Surrogate-model predictions

ML-predicted r2SCAN+rVV10 gives Fm-3m Rh(111) on P-3m1 ZrSe2(0001) (remark: this method failed a lab check: work of separation) a work of separation of 1.5 J m⁻².
ML-predicted r2SCAN+rVV10 predicts that R32 Ni3S2(10-11) on Fm-3m LiI(110) (remark: this method failed a lab check: work of separation) has a work of separation of 0.3 J m⁻².
ML-predicted r2SCAN+rVV10 predicts that P4/nmm Bi2OS2(001) on Fd-3m MgSc2S4(100) has a work of separation of 0.6 J m⁻².
ML-predicted r2SCAN+rVV10 predicts that a La(001)/TiSi-terminated Mn5Si3-structured Ti5Si3(0001) stack (remark: this method has passed no lab check, and failed one on pairs that react) has a work of separation of 2.6 J m⁻².
ML-predicted r2SCAN+rVV10 predicts that cubic ZnGa2O4(100) on 2H-AgAlO2(10-10) has a work of separation of 1 J m⁻².
ML-predicted r2SCAN+rVV10 gives cubic ScS(100) on orthorhombic Ag3Sn(001) a work of separation of 1 J m⁻².
ML-predicted r2SCAN+rVV10 gives L12 ThRh3(100) on fcc Al(100) a work of separation of 6.4 J m⁻².
ML-predicted r2SCAN+rVV10 predicts that cubic LaMg(100) on hexagonal LaSeF(10-12) (remark: this method failed a lab check: work of separation) has a work of separation of 1.4 J m⁻².